Machine-learning estimates for known or invented materials:

We ran ML-DFT (r2SCAN) on RbPt2(PO4)3 (R-3c) and found that its estimated energy gap is 1.8 eV.

When the Cd (0001)–1L-α-In$_{2}$Se$_{3}$ (tetrahedral In down) interface is calculated with ML-r²SCAN+rVV10 with HSE06 band edges (remark: this method failed a lab check), the n-type barrier height is 0.1 eV.

We ran ML-r²SCAN+rVV10 on glassy (ZnO)$_{0.5}$(SnO$_{2}$)$_{0.3}$(WO$_{3}$)$_{0.2}$ (remark: a learned potential made the glass) and found that its E$_{form}$ is -1.8 eV/atom.

We ran ML-DFT (r2SCAN) on NaSr$_{3}$Be$_{3}$(LaO$_{3}$)$_{3}$F$_{4}$ (R3m) (300 K) and found that its κ$_{lat}$ without phonon-isotope scattering is 1.8 W/(m·K).

We ran an ML model of the study of a defect (r²SCAN, against HSE06's band edges) on an interstitial hydrogen atom (H$_{\mathrm{i}}$) in BePo (F$\bar{4}$3m) (remark: further charges may be stable) and found that its defect formation energy at mid-gap under the most favorable growth conditions is 1.4 eV.

We ran ML-r²SCAN+rVV10 on NiAl (110) deposited on LaPO$_{4}$ (001) (remark: this method failed a lab check) and found that its ideal work of separation is 0.7 J/m².

We ran ML-r²SCAN+rVV10 on an orthorhombic Ag$_{3}$AsS$_{4}$ (010)/orthorhombic YF$_{3}$ (101) stack (remark: this method failed a lab check) and found that its ideal work of separation is 0.4 J/m².

When Sc2Zr2O7 (Amm2) is calculated with ML-DFT (r2SCAN), the effective mass (holes) is 1.9 mₑ.

When vacancy-mediated chromium self-diffusion in Cr$_{5}$Co$_{3}$ (I4/mcm) (path: the easiest) is calculated with ML-r²SCAN on a learned potential's paths, the diffusion energy barrier is 1.0 eV.

When NaMn$_{2}$FeO$_{6}$ (C2/m) is calculated with ML-r²SCAN+U, the effective mass (holes) is 5 mₑ.

When ScWO$_{4}$Cl (P4/nmm) (300 K) is calculated with ML-DFT (r2SCAN), the κ$_{lat}$ without phonon-isotope scattering is 2.1 W/(m·K).

We ran ML-r²SCAN with hybrid band edges on a-Ho$_{2}$O$_{3}$ in contact with GaAs (remark: a learned potential made the glass; this method failed a lab check; 4f levels left out) and found that its conduction band offset (barrier for electrons) is 1.7 eV.